# Values estimated by a neural network for real and hypothetical materials

cubic Ba2GaTaO6 (space group Fm-3m) by ML-DFT-HSE06 => predicted energy band gap 5.55 eV
orthorhombic ordered K2Mg0.25Zn0.75GeSe4 (space group Pmm2) by ML-GW (G₀W₀@r2SCAN) => predicted energy band gap 3.25 eV
trigonal WYTeS3 (space group P3m1) by ML-DFT-HSE06 => predicted energy band gap 0.06 eV
orthorhombic SrZnSn5 (space group C2221) by ML-DFT-HSE06 => predicted energy band gap 0.00 eV
trigonal Zn5MnO4(OH)7F2 (space group P3m1) by ML-DFT-HSE06 => predicted energy band gap 2.56 eV
tetragonal Dy2PdGeO6 (space group P42/mnm) by ML-DFT-HSE06 (remark: 4f levels left out) => predicted energy band gap 3.22 eV
rhombohedral ZnBSbTe (space group R3m) by ML-G0W0 with spin-orbit coupling => predicted energy band gap 1.27 eV
orthorhombic CsPdH (space group Cmmm) by ML-DFT-HSE06 => predicted energy band gap 1.79 eV
K3Si7B2P10 (space group P-4) by ML-DFT-HSE06 => predicted energy band gap 0.88 eV
tetragonal Rb8Li5Cu3Te8 (space group P-4m2) by ML-HSE06+D3 => predicted energy band gap 2.10 eV
orthorhombic Sb3AsTe6 (space group Pmc21) by ML-DD-r2SCANH with spin-orbit coupling => predicted energy band gap 0.41 eV
CsNi(SeO4)2 (space group P-1) by ML-DFT-HSE06 => predicted energy band gap 2.17 eV
monoclinic LaB3O6 (lanthanum metaborate) (space group P2/m) by ML-DFT-HSE06 => predicted energy band gap 7.17 eV
trigonal Sc5Al5In4Cu6S20 (space group P3m1) by ML-DFT-HSE06 => predicted energy band gap 1.42 eV
tetragonal Ag3MgH5 (space group I4/mcm) by ML-DFT-HSE06 => predicted energy band gap 1.57 eV
monoclinic Ca4ScGe (space group C2/c) by ML-DFT-HSE06 => predicted energy band gap 0.00 eV
tetragonal MgLaCuCoO5 (space group P4mm) by ML-DFT-HSE06 => predicted energy band gap 2.12 eV
monoclinic K8BaLi7Be7AgH32 (space group P21/m) by ML-DFT-HSE06 => predicted energy band gap 4.69 eV
Cu2MnHfS4 (space group P-1) by ML-DFT-HSE06 => predicted energy band gap 1.81 eV
monoclinic HgP4Bi (space group Pc) by ML-DFT-HSE06 => predicted energy band gap 0.87 eV
monoclinic Pb2US4I (space group C2/m) by ML-DFT-HSE06 => predicted energy band gap 1.92 eV
tetragonal Na3TaS4 (sodium tetrathiotantalate) (space group P-421c) by ML-DFT-HSE06 => predicted energy band gap 3.48 eV
tetragonal ZnIn2SiN4 (space group I-4) by ML-DFT-HSE06 => predicted energy band gap 2.11 eV
ZnGa2SnN4 (space group Pmn21) by ML-DFT-HSE06 => predicted energy band gap 2.09 eV